Estimated by a model fitted to DFT

Q: What does surrogate r²SCAN+rVV10 give for Im-3m Mo(110) grown on P4/mmm PdHg(110)?
A: The work of separation (WoS) is 3.1 J m⁻².

Task: estimate the surrogate r²SCAN+rVV10 result for P63/mmc Zn(0001) on Pn-3m Cu2O(111) (remark: this method failed a lab check: work of separation).
Answer: work of separation (WoS) 1.3 J m⁻²

Q: What does surrogate r²SCAN+rVV10 give for P6<sub>3</sub>/mmc Ho(10-11) grown on Fm-3m CaF<sub>2</sub>(111) (remark: this method failed a lab check: work of separation)?
A: The work of separation (WoS) is 0.8 J m⁻².

Q: What does surrogate r²SCAN+rVV10 give for P42/mnm MoO2(100) on Pnma Sr2Ge(001) (remark: this method failed a lab check: work of separation)?
A: The work of separation (WoS) is 1.5 J m⁻².

Task: estimate the surrogate r²SCAN+rVV10 result for R-3m PtTe(0001) grown on I4/mmm MoSi<sub>2</sub>(110).
Answer: work of separation (WoS) 1.3 J m⁻²

Q: What does surrogate r²SCAN+rVV10 give for P-31c Ti3O(0001) on R-3c TeO3(0001) (remark: this method failed a lab check: work of separation)?
A: The work of separation (WoS) is 11.7 J m⁻².

Task: estimate the surrogate r²SCAN+rVV10 result for R-3m La2GeI2(0001) on R-3c Ga2O3(10-11).
Answer: work of separation (WoS) 0.3 J m⁻²

Task: estimate the surrogate r²SCAN+rVV10 result for Pbcn FeAl<sub>3</sub>Si<sub>2</sub>(001) grown on I4/mmm Sr<sub>3</sub>Ti<sub>2</sub>O<sub>7</sub>(001) (remark: this method failed a lab check: work of separation).
Answer: work of separation (WoS) 1.5 J m⁻²

Q: What does surrogate r²SCAN+rVV10 give for R-3m Ti<sub>5</sub>Al<sub>2</sub>C<sub>3</sub>(0001) grown on P6<sub>3</sub>mc CdS(0001)A (remark: this method failed a lab check: work of separation)?
A: The work of separation (WoS) is 3.4 J m⁻².

Q: What does surrogate r²SCAN+rVV10 give for I-4 ZnGa<sub>2</sub>Se<sub>4</sub>(100) grown on Fd-3m MgIn<sub>2</sub>S<sub>4</sub>(100)?
A: The work of separation (WoS) is 0.4 J m⁻².

Q: What does surrogate r²SCAN+rVV10 give for Pm-3m HoTl(111) grown on P4/nmm TaMoN(001)?
A: The work of separation (WoS) is 1.8 J m⁻².

Q: What does surrogate r²SCAN+rVV10 give for a Bi(0001) coating on B<sub>2</sub>O<sub>3</sub>(01−11) (trigonal boria type) (remark: this method failed a lab check: a work of adhesion's change between two substrates)?
A: The interfacial cleavage energy is 0.2 J m⁻².

Task: estimate the surrogate r²SCAN+rVV10 result for Pm-3m Ti<sub>3</sub>AlN(100) grown on Fm-3m Th(111).
Answer: work of separation (WoS) 2.5 J m⁻²

Task: estimate the surrogate r²SCAN+rVV10 result for Fd-3m Bi2Sn2O7(110) on P63/mmc LiO(11-20).
Answer: work of separation (WoS) 0.9 J m⁻²

Q: What does surrogate r²SCAN+rVV10 give for R-3m Y<sub>2</sub>C(10-14) grown on Pm-3m FeRh(100)?
A: The work of separation (WoS) is 2.8 J m⁻².

Q: What does surrogate r²SCAN+rVV10 give for P-3m1 MgBe<sub>2</sub>N<sub>2</sub>(10-11) grown on P4/nmm ThOS(001)?
A: The work of separation (WoS) is 0.5 J m⁻².